Ba2ZnMoC [P21/m]
functional: ML-r2SCAN+rVV10
interband ε2 (0.5 eV): 35

Ba2RhCu3Sb4 [P-4m2]
functional: ML-r²SCAN
interband ε2 (0.5 eV): 71

Mg3Be2Al2Ni4Mo [P4/mmm]
functional: ML-r²SCAN
interband ε2 (0.5 eV): 62

LuInCu8Sb6 [P3]
functional: ML-r²SCAN
interband ε2 (0.5 eV): 74